# Values estimated by a neural network for real and hypothetical materials

With ML-r2SCAN, we obtain for a (021) slab of Ga5Si4Rh6Se3 (space group Pm) a work function of 4.7 eV.